Properties predicted by machine learning for known or invented materials:

ML-r2SCAN meta-GGA run on tetragonal HgLaOP(001) (P4/nmm), from the bulk band edges finished: ionisation energy = 4.87 eV
ML-HSE06 hybrid DFT run on BaSi2 (Pnma), (001) surface, from the bulk band edges finished: ionisation energy = 3.21 eV
ML-HSE06 hybrid DFT run on inverse perovskite GeOSr3(100) (Pnma), from the bulk band edges finished: ionisation energy = 1.82 eV
ML-HSE06 hybrid DFT run on Na2ZnCl4 (Pnma), (001) surface, from the bulk band edges finished: ionisation energy = 8.35 eV
ML-HSE06 hybrid DFT run on rhombohedral Co5In3Li5Ta5Zr2(01-15) (R3), from the bulk band edges finished: ionisation energy = 4.10 eV
ML-HSE06 hybrid DFT run on monoclinic Al2O7Si2(111) (C2/m), from the bulk band edges finished: ionisation energy = 8.63 eV
ML-HSE06 hybrid DFT run on MgNiS2 (Pna21), (011) surface, from the bulk band edges finished: ionisation energy = 6.71 eV
ML-r2SCAN meta-GGA run on Ra(BH4)2 (Fddd), (011) surface, from the bulk band edges finished: ionisation energy = 7.58 eV
ML-HSE06 hybrid DFT run on orthorhombic Na5O4Y(021) (Pmmn), from the bulk band edges finished: ionisation energy = 4.20 eV
ML-r²SCAN+U run on monoclinic MnO3Ra2(31-1) (C2/c), from the bulk band edges finished: ionisation energy = 2.70 eV
ML-r²SCAN+rVV10 run on orthorhombic MgC12N2H10Br2(110) (C2221), from the bulk band edges finished: ionisation energy = 6.18 eV
ML-HSE06 hybrid DFT run on monoclinic CdCu4HfO6Zn(010) (Cc), from the bulk band edges finished: ionisation energy = 5.49 eV
ML-r2SCAN meta-GGA run on cubic GaMgRhTi(111) (F-43m), from the bulk band edges finished: ionisation energy = 3.64 eV
ML-HSE06 hybrid DFT run on monoclinic O2Si(100) (P21/c), from the bulk band edges finished: ionisation energy = 10.52 eV
ML-HSE06 hybrid DFT run on monoclinic Ca7N9NbSi2(001) (P21/m), from the bulk band edges finished: ionisation energy = 3.07 eV
ML-HSE06 hybrid DFT run on orthorhombic Ag2AlLaS4(100) (I222), from the bulk band edges finished: ionisation energy = 5.23 eV
ML-r2SCAN meta-GGA run on orthorhombic F5HfIn(110) (Immm), from the bulk band edges finished: ionisation energy = 6.76 eV
ML-r²SCAN+rVV10 run on triclinic As8In6P4Sn3Zn3(010) (P1), from the bulk band edges finished: ionisation energy = 5.06 eV
ML-r2SCAN meta-GGA run on orthorhombic CuKSe4Tb2(100) (Cmcm), from the bulk band edges (remark: 4f levels left out) finished: ionisation energy = 4.55 eV
ML-r²SCAN+rVV10 run on orthorhombic Gd2OSe2(001) (Pnma), from the bulk band edges finished: ionisation energy = 6.22 eV
ML-r2SCAN meta-GGA run on monoclinic O12Sb2Se3(20-1) (C2/c), from the bulk band edges finished: ionisation energy = 7.89 eV
ML-r²SCAN+rVV10 run on tetragonal AlBeMg2Te4(101) (I-42m), from the bulk band edges finished: ionisation energy = 4.53 eV
ML-r2SCAN meta-GGA run on K2NpF7 (C2/c), (010) surface, from the bulk band edges finished: ionisation energy = 6.35 eV
ML-HSE06 hybrid DFT run on triclinic BaFeCoH8C(1-11) (P-1), from the bulk band edges finished: ionisation energy = 4.81 eV